Machine-learning estimates, not calculations

- InTe (111)/Ti5Si3 (0001) stack: ML-predicted r2SCAN+rVV10 work of separation 2.63 J/m²
- polar orthorhombic ZrO2 (110)/Cs2ZrCl6 (110) stack: ML-predicted r2SCAN+rVV10 work of separation 0.43 J/m²
- Nb2Se (001)/CaMg2N2 (10-11) stack: ML-predicted r2SCAN+rVV10 (remark: this method failed a lab check: work of separation) work of separation 1.41 J/m²
- Cr3C (011)/Ti6Ge5 (010) stack: ML-predicted r2SCAN+rVV10 work of separation 4.89 J/m²
- CaCl2 (110)/monoclinic ZrO2 (111) stack: ML-predicted r2SCAN+rVV10 work of separation 0.55 J/m²
- P6/mmm ScB2(0001) on Pnma Cr3C2(101): ML-predicted r2SCAN+rVV10 work of separation 5.3 J/m²
- film of Ce (111) on Li2O (111) (antifluorite structure): ML-predicted r2SCAN+rVV10 (remark: this method failed a lab check: a work of adhesion's change between two substrates) work of separation 0.68 J/m²
- Nb5Se4 (100)/KZnF3 (110) stack: ML-predicted r2SCAN+rVV10 (remark: this method failed a lab check: work of separation) work of separation 0.44 J/m²
- CuZn(110) on LiCl(001) (rock salt structure): ML-predicted r2SCAN+rVV10 (remark: this method failed a lab check: a work of adhesion's change between two substrates) work of separation 0.32 J/m²
- R-3c Al2O3(0001) on P63/mmc Na3Sb(0001): ML-predicted r2SCAN+rVV10 work of separation 1.38 J/m²
- CaMoO4 (001)/InTaO4 (110) stack: ML-predicted r2SCAN+rVV10 work of separation 0.87 J/m²
- V2GaC (0001)/Nb (110) stack: ML-predicted r2SCAN+rVV10 work of separation 5.05 J/m²
- SrMoO4 (001)/GaP (100) stack: ML-predicted r2SCAN+rVV10 work of separation 0.83 J/m²
- NbO (100)/CoAl (100) stack: ML-predicted r2SCAN+rVV10 work of separation 5.04 J/m²
- hexagonal YSi2 (10-10)/Li (111) stack: ML-predicted r2SCAN+rVV10 work of separation 1.95 J/m²
- SrCaSi (001)/KTbS2 (10-11) stack: ML-predicted r2SCAN+rVV10 work of separation 0.9 J/m²
- Fm-3m ScB12(111) on C2/c CaAl4O7(100): ML-predicted r2SCAN+rVV10 (remark: this method failed a lab check: work of separation) work of separation 1.41 J/m²
- Fm-3m SrTe(100) on Pca21 ZrO2(100): ML-predicted r2SCAN+rVV10 work of separation 0.63 J/m²
- ZrRh3 (100)/PdAs2 (100) stack: ML-predicted r2SCAN+rVV10 work of separation 3.34 J/m²
- P213 PdGa(110) on Pm-3n Mo3Ga(100): ML-predicted r2SCAN+rVV10 work of separation 3.74 J/m²
- LiTl (100)/PtP2 (110) stack: ML-predicted r2SCAN+rVV10 (remark: this method failed a lab check: work of separation) work of separation 1.91 J/m²
- ZrB12 (110)/LiZn (110) stack: ML-predicted r2SCAN+rVV10 work of separation 2.95 J/m²
- ThNi2 (0001)/NiSb (0001) stack: ML-predicted r2SCAN+rVV10 work of separation 4.5 J/m²
- Pd3Te2 (010)/SrMg (110) stack: ML-predicted r2SCAN+rVV10 work of separation 2.2 J/m²